Machine-learning estimates for materials that may not exist.

ML-r2SCAN+rVV10 run on Cu3Au(111)–W2C(111) (ζ-Fe2N structure) interface (remark: this method failed a lab check) finished: work of separation = 3.04 J/m²
ML-r2SCAN+rVV10 run on Bi(0001)–LiTaO3(10−10) (lithium niobate structure) interface (remark: this method failed a lab check) finished: work of separation = 0.30 J/m²
ML-r2SCAN+rVV10 run on Ag(111)–TiN(110) (rock salt structure) interface (remark: this method failed a lab check) finished: work of separation = 2.02 J/m²
ML-r2SCAN+rVV10 run on Bi(0001)–Ta2B(101) (CuAl2 structure) interface (remark: this method failed a lab check) finished: work of separation = 2.12 J/m²